Q: What does ML-hybrid DFT (HSE06) give for Y7InV8O32 in #82?
A: The estimated bandgap energy is 4.24 eV.

Q: What does ML-hybrid DFT (HSE06) give for H_i in ZnGaON in #29 (remark: further charges may be stable)?
A: The (0/+) thermodynamic transition level above the valence band edge is 2.69 eV.

Q: What does ML-DFT (r2SCAN) give for the (10-1) surface plane of V3CrIr6 in #11?
A: The work function Φ is 4.54 eV.

Task: estimate the ML model of the study of adsorption in HSE06+D4 (starting from r²SCAN's structures) result for the (107) surface plane of Ir2CuZn5 in #139.
Answer: HSE06-D4 adsorption energy of CH3 0.58 eV

Task: estimate the ML-hybrid DFT (HSE06) result for Ti_Be in Ag2BeSiSe4 in #82 (remark: further charges may be stable).
Answer: (−/0) thermodynamic transition level above the valence band edge 2.53 eV

Q: What does ML-DFT (r2SCAN) give for LaCu5Au7 in #44?
A: The plasma energy is 4.46 eV.

Q: What does ML-r²SCAN+rVV10 with HSE06 band edges give for K2PdCl4 (001) covered by K2Te (110)?
A: The VBO (film relative to the substrate) is 2.05 eV.

Q: What does ML-r²SCAN+rVV10 give for amorphous La30Nb27Cu22Hf21 oxide (remark: a learned potential made the glass)?
A: The Young's modulus is 90 GPa.